formula; space group; functional; highest polar longitudinal frequency [cm-1]
Ba2BiInS5; Cmc2_1; ML-r2SCAN and r2SCAN+rVV10; 345
Fr2CsRb8AuBr14; P-1; ML-r2SCAN+rVV10 and r2SCAN; 174
AlGeF7; P2_1; ML-r2SCAN; 818
Cd2InGaSb2S2; P1; ML-r2SCAN and r2SCAN+rVV10; 324
Pr(HF)(ScF4)2F; P2_1/m; ML-r2SCAN; 2970
Sc7CoI12; R-3; ML-r2SCAN+rVV10 and r2SCAN; 288
cesium tetrafluoroaurate (CsAuF4); C2/c; ML-r2SCAN+rVV10 and r2SCAN; 624
Mg3Hf2ThN6; C2/m; ML-r2SCAN; 675
GdNa2F5; Immm; ML-r2SCAN and r2SCAN+rVV10; 501
SrHf(AsO4)2; C2/m; ML-r2SCAN and HSE06; 978
TaCoSn; F-43m; ML-r2SCAN; 308
Be2GeSiP4; I-4; ML-r2SCAN; 609
Sr2YLuO5; Cmc2_1; ML-r2SCAN; 607
Ba2Sr2LiSb3O12; P-1; ML-r2SCAN; 762
AgRa2BS4; Pmn2_1; ML-r2SCAN; 691
Sr2MoO4; R32; ML-r2SCAN+U and HSE06; 705